Surrogate-model predictions

At the ML-predicted HSE06 level, a nearest-neighbor pair of interstitial O and substitutional Li on the Al sublattice in θ-Al2O3 (C2/m) (remark: shallow levels aren't counted) shows a transition level below conduction band (-2/-4) of 2.11 eV.